Rough figures, taken from calculations and perturbed at random.

With approximate PBE0, the pairing energy (F_O (q = +1) + O_i (q = +1) → (F_O-O_i) (q = +2), positive means attraction) for the F-O pair (F_O–O_i) in cubic Y2O3 (remark: the host may rearrange around F_O–O_i(+2)) is -0.5 eV.
Going by approximate r²SCAN, the (-1/-2) thermodynamic transition level above the valence band edge for the Hf-Hf pair (Hf_Al–Hf_Al) in θ-Al2O3 (C2/m, no. 12) (remark: the host may rearrange around Hf_Al–Hf_Al(-1); the host may rearrange around Hf_Al–Hf_Al(-2)) should be about 5.02 eV.
Modelling the F-vacancy pair (F_O–Vac_Hf) in HfO2 (Pca2_1, no. 29) (remark: F_O–v_Hf(-5) may not be converged; F_O–v_Hf can rearrange into a lower defect; v_Hf(-4) may not be converged; v_Hf can rearrange into a lower defect) with approximate HSE06, one finds that the pairing energy (EF at the CBM, positive means attraction) is about 0.51 eV.
The predicted (-5/-6) thermodynamic transition level above the valence band edge for the C-Mg pair (C_Al–Mg_Al) in α-Al2O3 (R-3c, no. 167) (remark: C_Al–Mg_Al(-5) has rearranged away from the named sites; the host may rearrange around C_Al–Mg_Al(-5); some electrons of C_Al–Mg_Al(-5) may be the host's own; C_Al–Mg_Al(-5) may not be converged; C_Al–Mg_Al(-6) can rearrange into a lower defect; C_Al–Mg_Al(-6) has rearranged away from the named sites; the host may rearrange around C_Al–Mg_Al(-6); some electrons of C_Al–Mg_Al(-6) may be the host's own; C_Al–Mg_Al(-6) may not be converged), using approximate HSE06, is about 8.11 eV.
The impurity segregation energy (interface minus bulk GaAs) that approximate r²SCAN assigns to the O-on-As substitutional defect at the interface of Al0.5Ga0.5As on (001)-oriented GaAs (incorporated dose: 1.56x10^14 at/cm2) is -1.0 eV.
The value we adopt for the approximate HSE06 (VASP, unrelaxed, k points: 2) ΦBn shift of substitutional Ga on Si site 5 (6 Ti and 3 Si neighbors) in the film of the amorphous Ti0.50Si0.50/Si contact (sample 2) is about 0.02 eV.
The Schottky barrier to the valence band that approximate r2SCAN+rVV10 with HSE06 band edges assigns to I4/mmm WSi2(101) on Cmc21 Al4CO4(010) (remark: this method failed a lab check: a barrier's change between two metals on one substrate) is 3.97 eV.
Our approximate r²SCAN estimate of the Em (3D) for Ag_i migration in CdTe (F-43m, no. 216, zinc-blende, 1+ charge state) is 0.1 eV.
The approximate r²SCAN number for the (+1/0) thermodynamic transition level above the valence band edge of the Sr-Zr pair (Sr_La–Zr_La) in hexagonal La2O3 (remark: the host may rearrange around Sr_La–Zr_La(+1)) is about 0.2 eV.
If approximate HSE06 is used for Be on Al's site next to a vacancy of As in zinc-blende AlAs (F-43m), the resulting metastable (+2/+1) thermodynamic transition level below the conduction band edge is about 1.6 eV.
For the C-Zn pair (C_Si–Zn_Si) in diamond cubic Si (Fd-3m, no. 227), the approximate HSE06 pairing energy (neutral defects, positive means attraction) is 1.0 eV.
At the approximate HSE06 (Ansatz, unrelaxed) level, the ΔE_seg (bulk reference) for a substitutional boron impurity at the amorphous-Co0.50Si0.50-on-Si contact (sample 1, atomic plane 1, Si site 2, first shell of 3 Co and 4 Si) is -0.64 eV.
System: the Hf-H pair (Hf_Ge–H_i) in quartz-type GeO2 (remark: the host may rearrange around Hf_Ge–H_i(-1)); functional: approximate PBE0; (+1/-1) thermodynamic transition level above the valence band edge: about 5.18 eV.
